melt-quenched amorphous Zr0.72Ti0.21P0.07Ox | ML-r²SCAN+rVV10 (remark: a learned potential made the glass) | formation energy relative to the pure elements -3.5 eV atom⁻¹
cubic ordered Hg0.25Zn0.75S [P-43m], S on the Zn site | ML-r²SCAN+rVV10 with HSE06 band edges (remark: further charges may be stable) | (+1/0) charge transition level above the VBM 0.7 eV